Machine-learning estimates, not calculations

With ML-predicted r2SCAN+rVV10, we obtain for Be(0001) (P63/mmc) on SrN2O6(110) (Pa-3) (remark: this method failed a lab check: work of separation) a work of separation of 1.29 J/m².